Machine-learning estimates, not calculations

Q: What does estimated r²SCAN+rVV10 give for monoclinic Ni3Sn4 (20-1) with a hexagonal LiPd (10-10) overlayer?
A: The ideal work of separation is 2.7 J/m2.